Estimates for ideal, clean interfaces

Within ML-r2SCAN+rVV10, BeAl$_{2}$O$_{4}$(100) with a Mg(0001) overlayer (remark: this method failed a lab check: a work of adhesion's change between two substrates) is found to have a work of separation of 1.65 J/m².
Within ML-r2SCAN+rVV10, B-terminated MgB$_{2}$(10$\bar{1}$4) with a Pd(001) overlayer (remark: this method has passed no lab check, and failed one on pairs that react) is found to have a work of separation of 3.96 J/m².
WC-type ZrTe(10$\bar{1}$0) deposited on hexagonal NbN(10$\bar{1}$1) was studied in ML-r2SCAN+rVV10, where its work of separation equals 1.92 J/m².
Within ML-r2SCAN+rVV10, hexagonal VB$_{2}$(10$\bar{1}$1) deposited on AlB2-type ThNi$_{2}$(10$\bar{1}$1) is found to have a work of separation of 3.32 J/m².
monoclinic TaON(100) deposited on orthorhombic YFeO$_{3}$(100) was studied in ML-r2SCAN+rVV10, where its work of separation equals 1.52 J/m².
P6422 TaSi2(0001) on P4/mmm NbIr(101) was studied in ML-r2SCAN+rVV10, where its work of separation equals 4.97 J/m².
tetragonal SnO$_{2}$(110) deposited on PuBr3-type DyCl$_{3}$(010) was studied in ML-r2SCAN+rVV10, where its work of separation equals 0.4 J/m².
Pnma TiB(001) on Pmn21 Cu2CdGeS4(010) was studied in ML-r2SCAN+rVV10 (remark: this method failed a lab check: work of separation), where its work of separation equals 2.73 J/m².
Within ML-r2SCAN+rVV10, cubic PdCu$_{3}$(100) deposited on tetragonal YB$_{4}$(001) is found to have a work of separation of 3.15 J/m².
hexagonal PtSn(10$\bar{1}$1) deposited on cubic Nb$_{3}$Al$_{2}$C(110) was studied in ML-r2SCAN+rVV10, where its work of separation equals 3.64 J/m².
cubic RhSi(111) deposited on fluorite-type PtIn$_{2}$(111) was studied in ML-r2SCAN+rVV10, where its work of separation equals 2.31 J/m².
Within ML-r2SCAN+rVV10, hexagonal LaCu$_{2}$(0001) deposited on hexagonal SrPd$_{5}$(10$\bar{1}$0) is found to have a work of separation of 3.74 J/m².